{"formula": "LiRhO₂ (101̄4) (R3̄m)/ZrOS (100) (P2₁3) stack", "xc": "ML-r2SCAN+rVV10 with HSE06 band edges", "valence offset (film less substrate) [eV]": 0.2}